All results below come from a machine-learned surrogate that estimates what the named method would give; none is a calculation or measurement. Some random noise has been added.

The table lists the surrogate r2SCAN best-site segregation energy (interface minus semiconductor interior) for an interstitial Cr atom at the buried interface of Zr2Ag-covered Ge(001) (remark: an idealized interface) as -3.24 eV.
Note on the Be_Si substitutional defect at the Si(110) face beneath a layer of Nb2Se3 (remark: an idealized interface): interface segregation energy with surrogate r2SCAN is -1.91 eV.
Surrogate r2SCAN predicts the interface segregation energy (lowest-energy interface site minus semiconductor bulk site) for S on the Si sublattice at the interface of Si(001) with an overlayer of BaGe (relaxed from COD 2311050) (remark: an idealized interface) to be -2.51 eV.
The short answer is that the surrogate r2SCAN best-site segregation energy (interface minus semiconductor interior) for the a-Ga2O3/Si(001) heterointerface hosting the Cr_i defect (remark: an idealized interface; a learned potential made the glass) is 0.35 eV.
For the interfacial dopant segregation energy for one In atom in place of a host Si atom at the plane of contact between Mo3Si (A15) and Si(111) (remark: an idealized interface), the surrogate r2SCAN value is -1.0 eV.
[surrogate r2SCAN] The interfacial dopant segregation energy for substitutional In on the Si site at the buried interface of a-B0.9Hf0.1O1.55-covered Si(001) (remark: an idealized interface; a learned potential made the glass) is -0.2 eV.
